Calculated results with some random noise added

formula & space group & system & functional & remark & result \\
\hline
gallium mononitride (GaN) & - & pair made of Fe replacing Ga and O replacing N ($\mathrm{Fe_{Ga}}$–$\mathrm{O_{N}}$) & approximate DFT-HSE06 & - & pairing energy (n-type limit, E$_F$ = E$_c$, isolated defects minus complex) 0.74 eV \\
alpha-tin(II) oxide & - & pair made of F replacing O and Na replacing Sn ($\mathrm{F_{O}}$–$\mathrm{Na_{Sn}}$) & approximate DFT-HSE06 & - & pairing energy (neutral defects, isolated defects minus complex) 1.58 eV \\
monoclinic zirconium(IV) oxide & P2$_1$/c, #14 & pair made of C replacing O and C replacing O ($\mathrm{C_{O}}$–$\mathrm{C_{O}}$) & approximate DFT-HSE06 & a level of C_O–C_O may be missing & pairing energy ($\mathrm{C_{O}}^{2-}$ + $\mathrm{C_{O}}^{0}$ → ($\mathrm{C_{O}}$–$\mathrm{C_{O}}$)$^{2-}$, isolated defects minus complex) 2.41 eV \\
germanium (Ge) & - & pair made of a substitutional In impurity and a substitutional In impurity ($\mathrm{In_{Ge}}$–$\mathrm{In_{Ge}}$) & approximate DFT-HSE06 & - & pairing energy ($\mathrm{In_{Ge}}^{-}$ + $\mathrm{In_{Ge}}^{-}$ → ($\mathrm{In_{Ge}}$–$\mathrm{In_{Ge}}$)$^{2-}$, isolated defects minus complex) -0.42 eV \\
low quartz (silicon(IV) oxide) & - & pair made of Al replacing Si and Hf replacing Si ($\mathrm{Al_{Si}}$–$\mathrm{Hf_{Si}}$) & approximate DFT-HSE06 & the host may rearrange around Al_Si–Hf_Si(+1) & pairing energy ($\mathrm{Al_{Si}}^{+}$ + $\mathrm{Hf_{Si}}^{0}$ → ($\mathrm{Al_{Si}}$–$\mathrm{Hf_{Si}}$)$^{+}$, isolated defects minus complex) -0.35 eV \\
elemental silicon (Si) & - & pair made of a substitutional Pt impurity and the Li interstitial ($\mathrm{Pt_{Si}}$–$\mathrm{Li_{i}}$) & approximate DFT-HSE06 & - & pairing energy ($\mathrm{Pt_{Si}}^{-}$ + $\mathrm{Li_{i}}^{+}$ + e⁻ → ($\mathrm{Pt_{Si}}$–$\mathrm{Li_{i}}$)$^{-}$, isolated defects minus complex) 1.24 eV \\
bixbyite In2O3 & Ia-3 & Zr on In's site next to a vacancy of O & approximate DFT-HSE06 & - & pairing energy ($\mathrm{Zr_{In}}^{+}$ + $\mathrm{V_{O}}^{2+}$ → ($\mathrm{Zr_{In}}$–$\mathrm{V_{O}}$)$^{3+}$, isolated defects minus complex) -0.76 eV \\
α-aluminum(III) oxide & R$\bar{3}$c, #167 & pair made of Mg replacing Al and the Cu interstitial ($\mathrm{Mg_{Al}}$–$\mathrm{Cu_{i}}$) & approximate DFT-HSE06 & the host may rearrange around Mg_Al–Cu_i(-2); Mg_Al–Cu_i can rearrange into a lower defect; the host may rearrange around Cu_i(-1) & pairing energy ($\mathrm{Mg_{Al}}^{-}$ + $\mathrm{Cu_{i}}^{-}$ → ($\mathrm{Mg_{Al}}$–$\mathrm{Cu_{i}}$)$^{2-}$, isolated defects minus complex) -0.42 eV \\
tetragonal hafnium(IV) silicate (HfSiO$_4$) & I4$_1$/amd, #141 & pair made of Al replacing Si and a Si-on-Hf antisite defect ($\mathrm{Al_{Si}}$–$\mathrm{Si_{Hf}}$) & approximate DFT-HSE06 & Al_Si–Si_Hf can rearrange into a lower defect & pairing energy ($\mathrm{Al_{Si}}^{-}$ + $\mathrm{Si_{Hf}}^{2-}$ → ($\mathrm{Al_{Si}}$–$\mathrm{Si_{Hf}}$)$^{3-}$, isolated defects minus complex) -0.37 eV \\
4H-carborundum & - & pair made of As replacing Si and Mg replacing Si ($\mathrm{As_{Si}}$–$\mathrm{Mg_{Si}}$) & approximate DFT-HSE06 & - & pairing energy (neutral defects, isolated defects minus complex) 2.86 eV \\
zinc-blende ZnSe & F-43m & Li on Zn's site next to interstitial H & approximate DFT-HSE06 & - & pairing energy ($\mathrm{Li_{Zn}}^{-}$ + $\mathrm{H_{i}}^{+}$ → ($\mathrm{Li_{Zn}}$–$\mathrm{H_{i}}$)$^{0}$, isolated defects minus complex) 1.29 eV \\
ferroelectric orthorhombic hafnium(IV) oxide & - & pair made of Si replacing Hf and Ti replacing Hf ($\mathrm{Si_{Hf}}$–$\mathrm{Ti_{Hf}}$) & approximate DFT-HSE06 & - & pairing energy ($\mathrm{Si_{Hf}}^{2-}$ + $\mathrm{Ti_{Hf}}^{-}$ → ($\mathrm{Si_{Hf}}$–$\mathrm{Ti_{Hf}}$)$^{3-}$, isolated defects minus complex) 0.19 eV \\
zinc blende Si$_{0.5}$Ge$_{0.5}$ & F$\bar{4}$3m, #216 & pair made of P replacing Si and P replacing Si ($\mathrm{P_{Si}}$–$\mathrm{P_{Si}}$), compositionally ordered alloy & approximate DFT-HSE06 & P_Si–P_Si(+2) can rearrange into a lower defect; P_Si–P_Si can rearrange into a lower defect; P_Si(+1) can rearrange into a lower defect & pairing energy (E$_F$ = E$_v$ + E$_g$/2, isolated defects minus complex) 0.1 eV \\
Cu2O & Pn-3m & Mg on Cu's site next to Zn on Cu's site & approximate DFT-HSE06 & the host may rearrange around Mg_Cu–Zn_Cu(0) & pairing energy (neutral defects, isolated defects minus complex) 0.73 eV \\
rutile germanium(IV) oxide & - & pair made of the Ge vacancy and the H interstitial ($\mathrm{V_{Ge}}$–$\mathrm{H_{i}}$) & approximate DFT-HSE06 & the host may rearrange around v_Ge–H_i(+1); v_Ge–H_i can rearrange into a lower defect; v_Ge(0) can rearrange into a lower defect; the host may rearrange around v_Ge(0); v_Ge can rearrange into a lower defect & pairing energy ($\mathrm{V_{Ge}}^{0}$ + $\mathrm{H_{i}}^{+}$ → ($\mathrm{V_{Ge}}$–$\mathrm{H_{i}}$)$^{+}$, isolated defects minus complex) 1.46 eV \\
zinc-blende GaAs & F-43m & As on Ga's site next to Be on Ga's site & approximate DFT-HSE06 & - & pairing energy ($\mathrm{As_{Ga}}^{0}$ + $\mathrm{Be_{Ga}}^{-}$ → ($\mathrm{As_{Ga}}$–$\mathrm{Be_{Ga}}$)$^{-}$, isolated defects minus complex) -0.21 eV \\
zinc-blende GaSb & F-43m & Be on Ga's site next to Si on Sb's site & approximate DFT-HSE06 & - & pairing energy (neutral defects, isolated defects minus complex) -0.82 eV \\
zircon-type ZrSiO$_4$ & - & pair made of F replacing O and P replacing Si ($\mathrm{F_{O}}$–$\mathrm{P_{Si}}$) & approximate DFT-HSE06 & - & pairing energy (neutral defects, isolated defects minus complex) 2.72 eV \\
monoclinic ordered Hf$_{0.5}$Zr$_{0.5}$O$_2$ & Pc, #7 & pair made of La replacing Hf and Si replacing Hf ($\mathrm{La_{Hf}}$–$\mathrm{Si_{Hf}}$), compositionally ordered alloy & approximate DFT-HSE06 & some electrons of La_Hf–Si_Hf(-3) may be the host's own; some electrons of Si_Hf(-2) may be the host's own & pairing energy (n-type limit, E$_F$ = E$_c$, isolated defects minus complex) -0.2 eV \\
MgO & Fm-3m & vacancy of Mg next to a vacancy of Mg & approximate DFT-HSE06 & v_Mg–v_Mg(0) can rearrange into a lower defect; the host may rearrange around v_Mg–v_Mg(0) & pairing energy ($\mathrm{V_{Mg}}^{0}$ + $\mathrm{V_{Mg}}^{0}$ → ($\mathrm{V_{Mg}}$–$\mathrm{V_{Mg}}$)$^{0}$, isolated defects minus complex) 1.29 eV \\
cubic diamond (carbon) & - & pair made of a substitutional Mg impurity and a substitutional Sn impurity ($\mathrm{Mg_{C}}$–$\mathrm{Sn_{C}}$) & approximate DFT-HSE06 & - & pairing energy ($\mathrm{Mg_{C}}^{2-}$ + $\mathrm{Sn_{C}}^{0}$ → ($\mathrm{Mg_{C}}$–$\mathrm{Sn_{C}}$)$^{2-}$, isolated defects minus complex) 0.26 eV \\
cubic Y2O3 & Ia-3 & Ca on Y's site next to a vacancy of O & approximate DFT-HSE06 & - & pairing energy (neutral defects, isolated defects minus complex) 3.95 eV \\
ceria (CeO2) & Fm-3m & Sc on Ce's site next to a vacancy of O & approximate DFT-HSE06 & - & pairing energy ($\mathrm{Sc_{Ce}}^{-}$ + $\mathrm{V_{O}}^{2+}$ → ($\mathrm{Sc_{Ce}}$–$\mathrm{V_{O}}$)$^{+}$, isolated defects minus complex) 0.95 eV \\
β-gallium sesquioxide & C2/m, #12 & pair made of F replacing O and Sn replacing Ga ($\mathrm{F_{O}}$–$\mathrm{Sn_{Ga}}$) & approximate DFT-HSE06 & - & pairing energy (E$_F$ = E$_v$ + E$_g$/2, isolated defects minus complex) -0.68 eV \\